A fitted model's guesses for possibly hypothetical materials (not simulated directly):

When HgHf2Zr2C3 (space group P6_3/mmc, hexagonal) is calculated with ML-r2SCAN, the bulk modulus is 168 GPa.
When KTaTi2O7 (space group P4/mbm) is calculated with ML-r²SCAN+U, the bulk modulus is 133 GPa.